ML-r²SCAN gives Ca3F7 in C2/m a bulk modulus B of 81 GPa.
ML-r²SCAN gives Ra4ZnCdF12 in P21/m (remark: without LO-TO splitting) a highest-frequency Γ mode without LO–TO splitting of 449 cm-1.
ML-r2SCAN+U gives Sm3AlGa2O9 in P-3m1 a CBM effective mass of 0.5 m₀.
ML-r²SCAN gives Ba2La2O5 in C2/c (temperature: 300) a κ_L (avg., isotopically pure, 300 K, r2SCAN-BTE) of 1.8 W/m·K.
ML-r2SCAN+rVV10 with HSE06 band edges gives the K2S(110)/rhombohedral MoS2(0001) heterojunction a band offset VBM(K2S) − VBM(MoS2) of 0.3 eV.
an ML model of a dielectric-dependent hybrid with spin–orbit coupling gives PbSnO3/La0.5Y0.5Al0.5Sc0.5O3 on SrTiO3(001) (remark: this method failed a lab check) a band offset CBM(La0.5Y0.5Al0.5Sc0.5O3) − CBM(PbSnO3) of 2.8 eV.
ML-r2SCAN+rVV10 predicts that C10H23NSbZn in P-1 has a m_h of 6 m₀.
ML-r2SCAN and HSE06 gives CaLaZnSi4O14 in P21 a high-frequency dielectric constant of 2.8.
ML-HSE gives MgScGaTiO6 in R3 a predicted bandgap energy of 5.3 eV.
ML-r²SCAN predicts that the neutral Va_La defect in La2Ir3Si in R-3m (La-rich growth conditions) has an energy of formation of 1.7 eV.
ML-r2SCAN+rVV10 gives Ga0.23Sb0.17Se0.6 glass (remark: a learned potential made the glass) a mass density of 4.9 g/cm3.
ML-r2SCAN+U gives Ni3HfO5 in Pc an α_V/3 at room temperature of 8 ppm/°C.